Machine-learning estimates, not calculations

1. monoclinic MnPS3(001)/hexagonal MoSe2(0001): ML-estimated r²SCAN+rVV10 work of separation W_sep 0.3 J/m^2
2. cubic ZrB12(111)/trigonal PbSb2O6(11-20): ML-estimated r²SCAN+rVV10 (remark: this method failed a lab check: work of separation) work of separation W_sep 3.1 J/m^2
3. tetragonal Zr2Ni(101)/orthorhombic HfSi2(010): ML-estimated r²SCAN+rVV10 work of separation W_sep 4.2 J/m^2
4. tetragonal Zr3Si(110)/hexagonal GaN(11-20): ML-estimated r²SCAN+rVV10 (remark: this method failed a lab check: work of separation) work of separation W_sep 3.5 J/m^2
5. tetragonal W5Si3(110)/tetragonal TaP(001): ML-estimated r²SCAN+rVV10 work of separation W_sep 5.2 J/m^2
6. cubic LaSe(100)/cubic ZnAl2S4(100): ML-estimated r²SCAN+rVV10 (remark: this method failed a lab check: work of separation) work of separation W_sep 1 J/m^2
7. tetragonal Sn(100)/tetragonal TaP(101): ML-estimated r²SCAN+rVV10 work of separation W_sep 2 J/m^2
8. cubic NbRh3(111)/hexagonal Dy(0001): ML-estimated r²SCAN+rVV10 work of separation W_sep 3.9 J/m^2